compound  space group  system  theory  remark  result
CaAgWReO8  P2/c  interstitial Ag, in the growth that favours it most  ML-r2SCAN with HSE06 band edges  further charges may be stable  midgap formation energy 0.81 eV
LaBiO2Se  P21/m  Bi on La's site, in the growth that favours it most  ML-r2SCAN with HSE06 band edges  further charges may be stable  midgap formation energy 0.18 eV
LaSc$_3$B$_2$O$_9$  R-3c, no. 167  $\mathrm{Zr_{Sc}}$, Δμ at the growth limit of lowest defect ΔH$_f$  ML-r2SCAN with HSE06 band edges  further charges may be stable  midgap formation energy -0.72 eV
Cu3AgGe2Se3O3  Cc  Ge on Cu's site, in the growth that favours it most  ML-r2SCAN with HSE06 band edges  further charges may be stable  midgap formation energy 2.08 eV
Na$_2$GaAlS$_4$  I-4, no. 82  $\mathrm{S_{Al}}$, Δμ at the growth limit of lowest defect ΔH$_f$  ML-r2SCAN with HSE06 band edges  further charges may be stable  midgap formation energy 1.93 eV
ScTaNb$_2$Sn$_2$O$_{12}$  P2$_1$, no. 4  $\mathrm{Ge_{Ta}}$  an ML model of the study of a defect (r2SCAN, against HSE06's band edges)  further charges may be stable  energy of formation of the defect with the Fermi energy at the gap centre, in the growth limit that favours it 0.62 eV
GaAl$_3$As$_4$  P-43m, no. 215  $\mathrm{Vac_{As}}$, Δμ at the growth limit of lowest defect ΔH$_f$  ML-r2SCAN with HSE06 band edges  further charges may be stable  midgap formation energy 3.33 eV
AgMgPS4  Pna21  Pt on Ag's site, in the growth that favours it most  ML-r2SCAN with HSE06 band edges  further charges may be stable  midgap formation energy 1.97 eV
Al$_8$SbAs$_7$  F-43m, no. 216  $\mathrm{As_{i}}$, Δμ at the growth limit of lowest defect ΔH$_f$  ML-r2SCAN with HSE06 band edges  further charges may be stable  midgap formation energy 3.92 eV
NaBeN  P2$_1$/c, no. 14  $\mathrm{Al_{Be}}$, Δμ at the growth limit of lowest defect ΔH$_f$  ML-r2SCAN with HSE06 band edges  further charges may be stable  midgap formation energy 1.12 eV
Y$_3$ONTe$_2$  C2/m, no. 12  $\mathrm{N_{Te}}$, Δμ at the growth limit of lowest defect ΔH$_f$  ML-r2SCAN with HSE06 band edges  further charges may be stable  midgap formation energy 2.16 eV
Cs$_{14}$Rb$_2$Hf$_2$PbO$_{14}$  P2$_1$/m, no. 11  $\mathrm{H_{i}}$, Δμ at the growth limit of lowest defect ΔH$_f$  ML-r2SCAN with HSE06 band edges  further charges may be stable  midgap formation energy 0.25 eV
Ga$_2$AsP  P-4m2, no. 115  $\mathrm{Mg_{i}}$, Δμ at the growth limit of lowest defect ΔH$_f$  ML-r2SCAN with HSE06 band edges  further charges may be stable  midgap formation energy 2.32 eV
cobalt triphosphide  Im-3, no. 204  $\mathrm{Si_{P}}$, Δμ at the growth limit of lowest defect ΔH$_f$  ML-r2SCAN with HSE06 band edges  further charges may be stable  midgap formation energy -0.15 eV
Ti$_3$GeO$_8$  C222, no. 21  $\mathrm{Zr_{Ti}}$, Δμ at the growth limit of lowest defect ΔH$_f$  ML-r2SCAN with HSE06 band edges  further charges may be stable  midgap formation energy 0.64 eV
Ca$_3$(AlO$_3$)$_2$  R-3c, no. 167  $\mathrm{O_{i}}$, Δμ at the growth limit of lowest defect ΔH$_f$  ML-r2SCAN with HSE06 band edges  further charges may be stable  midgap formation energy 1.02 eV
AcCl3  P63/m  interstitial H, in the growth that favours it most  ML-r2SCAN+rVV10 with HSE06 band edges  further charges may be stable  midgap formation energy 2.14 eV
MgHgZn$_2$Se$_4$  I-42m, no. 121  $\mathrm{H_{i}}$  an ML model of the study of a defect (r2SCAN+rVV10, against HSE06's band edges)  further charges may be stable  energy of formation of the defect with the Fermi energy at the gap centre, in the growth limit that favours it 1.43 eV
SrZn$_2$(AsO$_4$)$_2$  P2$_1$/c, no. 14  $\mathrm{La_{Sr}}$, Δμ at the growth limit of lowest defect ΔH$_f$  ML-r2SCAN with HSE06 band edges  further charges may be stable  midgap formation energy -0.13 eV
Y$_3$Si$_3$O$_{10}$F  P2$_1$/c, no. 14  $\mathrm{Vac_{Si}}$, Δμ at the growth limit of lowest defect ΔH$_f$  ML-r2SCAN with HSE06 band edges  further charges may be stable  midgap formation energy 4.57 eV
Al$_4$As$_3$P  P-43m, no. 215  $\mathrm{P_{i}}$, Δμ at the growth limit of lowest defect ΔH$_f$  ML-r2SCAN with HSE06 band edges  further charges may be stable  midgap formation energy 3.48 eV
Al$_2$SiO$_5$  P-1, no. 2  $\mathrm{P_{Si}}$, Δμ at the growth limit of lowest defect ΔH$_f$  ML-r2SCAN with HSE06 band edges  further charges may be stable  midgap formation energy 0.44 eV
CsAgBr$_2$  P4/nmm, no. 129  $\mathrm{Cd_{Ag}}$  an ML model of the study of a defect (r2SCAN+rVV10, against HSE06's band edges, with one trapped carrier's self-interaction removed)  further charges may be stable  energy of formation of the defect with the Fermi energy at the gap centre, in the growth limit that favours it 0.65 eV
calcium oxalate  P2$_1$/c, no. 14  $\mathrm{Te_{O}}$  an ML model of the study of a defect (r2SCAN, against HSE06's band edges)  further charges may be stable  energy of formation of the defect with the Fermi energy at the gap centre, in the growth limit that favours it 2.44 eV